Surrogate-model predictions for real and hypothetical materials (not calculations)

Within ML-r2SCAN+rVV10, ordered Sr0.2Ca0.8S in C2/m, monoclinic (300 K) is found to have an isotopically pure lattice thermal conductivity of 9.6 W/(m K). Within ML-r2SCAN, Mg2SbBO6 in Pnma, orthorhombic (temperature: 300) is found to have an isotropic average of the lattice thermal conductivity tensor at 300 K without isotopic disorder (phonon Boltzmann equation, r2SCAN meta-GGA) of 11.3 W/(m K). Within ML-r2SCAN+rVV10, PrCuSe2 in P21/c, monoclinic (300 K) is found to have an isotopically pure lattice thermal conductivity of 1.34 W/(m K). Cd3NiSe4 in I-42m (temperature: 300) was studied in ML-r2SCAN, where its isotropic average of the lattice thermal conductivity tensor at 300 K without isotopic disorder (phonon Boltzmann equation, r2SCAN meta-GGA) equals 4.1 W/(m K). Ca7Cu8NiO16 in Amm2 (at 300 K) was studied in ML-r2SCAN+U, where its isotopically pure lattice thermal conductivity equals 3.7 W/(m K). Within ML-r2SCAN, Sr3SnPtS3F8 in P-1, triclinic is found to have an isotropic average of the lattice thermal conductivity tensor at 300 K without isotopic disorder (phonon Boltzmann equation, r2SCAN meta-GGA) of 1.62 W/(m K). Within ML-r2SCAN+rVV10, Y6Ge3Cl2F4 in R-3m, rhombohedral (300 K) is found to have an isotopically pure lattice thermal conductivity of 3.3 W/(m K). Within ML-r2SCAN+rVV10, YZrAsS5 in P21, monoclinic (temperature: 300) is found to have an isotropic average of the lattice thermal conductivity tensor at 300 K without isotopic disorder (phonon Boltzmann equation, r2SCAN meta-GGA) of 2.34 W/(m K). Within ML-r2SCAN+rVV10, Tb2MgCd2S6 in Pna21, orthorhombic (temperature: 300) is found to have an isotropic average of the lattice thermal conductivity tensor at 300 K without isotopic disorder (phonon Boltzmann equation, r2SCAN meta-GGA) of 1.79 W/(m K). Within ML-r2SCAN, Sr3VN3 in Cmcm is found to have an isotropic average of the lattice thermal conductivity tensor at 300 K without isotopic disorder (phonon Boltzmann equation, r2SCAN meta-GGA) of 4.3 W/(m K). Within ML-r2SCAN, Mg4ZnInS6 in Pm, monoclinic is found to have an isotropic average of the lattice thermal conductivity tensor at 300 K without isotopic disorder (phonon Boltzmann equation, r2SCAN meta-GGA) of 4.9 W/(m K). GeS in R3m, rhombohedral (300 K) was studied in ML-r2SCAN+rVV10, where its isotopically pure lattice thermal conductivity equals 6.1 W/(m K). Ba2CuWO6 in I4/mmm, tetragonal (300 K) was studied in ML-r2SCAN, where its isotopically pure lattice thermal conductivity equals 4.9 W/(m K). Within ML-r2SCAN, BaPdHf7O16 in P1, triclinic (300 K) is found to have an isotopically pure lattice thermal conductivity of 3.6 W/(m K). ordered Mg0.8Cd0.2Se in I-4, tetragonal (300 K) was studied in ML-r2SCAN+rVV10, where its isotopically pure lattice thermal conductivity equals 7.9 W/(m K). Within ML-r2SCAN, NdTaO4 in P21 is found to have an isotropic average of the lattice thermal conductivity tensor at 300 K without isotopic disorder (phonon Boltzmann equation, r2SCAN meta-GGA) of 3.6 W/(m K). SrAl12O19 in P63mc, hexagonal (300 K) was studied in ML-r2SCAN, where its isotopically pure lattice thermal conductivity equals 5.3 W/(m K). Within ML-r2SCAN, AuScO2 in P2/m, monoclinic (temperature: 300) is found to have an isotropic average of the lattice thermal conductivity tensor at 300 K without isotopic disorder (phonon Boltzmann equation, r2SCAN meta-GGA) of 13.8 W/(m K). Within ML-r2SCAN+rVV10, Ag2SeS3 in Cmc21 (at 300 K) is found to have an isotopically pure lattice thermal conductivity of 0.44 W/(m K). CsSeO2Cl in P21/m (temperature: 300) was studied in ML-r2SCAN, where its isotropic average of the lattice thermal conductivity tensor at 300 K without isotopic disorder (phonon Boltzmann equation, r2SCAN meta-GGA) equals 0.71 W/(m K). ordered Mg0.5Zn0.5Te in Cm, monoclinic (300 K) was studied in ML-r2SCAN+rVV10, where its isotopically pure lattice thermal conductivity equals 9.7 W/(m K). ZnGa2SnP4 in P63, hexagonal (temperature: 300) was studied in ML-r2SCAN+rVV10, where its isotropic average of the lattice thermal conductivity tensor at 300 K without isotopic disorder (phonon Boltzmann equation, r2SCAN meta-GGA) equals 51 W/(m K). CaMnN2 in R-3m (at 300 K) was studied in ML-r2SCAN, where its isotopically pure lattice thermal conductivity equals 19.2 W/(m K). Within ML-r2SCAN, AgMg2AlS4 in Pmn21, orthorhombic (300 K) is found to have an isotopically pure lattice thermal conductivity of 2.83 W/(m K).